Neural-network predictions (not calculations).

Formula  Functional  Remark  Gate threshold voltage shift [V]
stack with a mixed oxide of barium (75%) and gadolinium (25%) between amorphous SiO2 and amorphous HfO2  ML-r2SCAN  a learned potential made the glass; this method failed a lab check; the HfO2 is largely crystalline  -1.159